Q: What does ML-r2SCAN+rVV10 give for a bilayer of SnCPH3O3 (remark: this method failed a lab check)?
A: The ideal work of separation is 0.21 J m-2.

Q: What does ML-r2SCAN+rVV10 give for a bilayer of CdC4H2O4(H2O)2 (remark: this method failed a lab check)?
A: The ideal work of separation is 0.58 J m-2.

Task: estimate the ML-r2SCAN+rVV10 result for a bilayer of NiC2P2S2 (remark: this method failed a lab check).
Answer: ideal work of separation 0.29 J m-2

Q: What does ML-r2SCAN+rVV10 give for bilayer IrSe (remark: this method failed a lab check)?
A: The ideal work of separation is 0.50 J m-2.

Q: What does ML-r2SCAN+rVV10 give for a bilayer of PtOS (remark: this method failed a lab check)?
A: The ideal work of separation is 0.35 J m-2.

Q: What does ML-r2SCAN+rVV10 give for a bilayer of TaS2Cl2 (remark: this method failed a lab check)?
A: The ideal work of separation is 0.23 J m-2.

Task: estimate the ML-r2SCAN+rVV10 result for a bilayer of Ti5P2Te4 (remark: this method failed a lab check).
Answer: ideal work of separation 0.38 J m-2

Q: What does ML-r2SCAN+rVV10 give for a bilayer of NiSiTe3 (remark: this method failed a lab check)?
A: The ideal work of separation is 0.32 J m-2.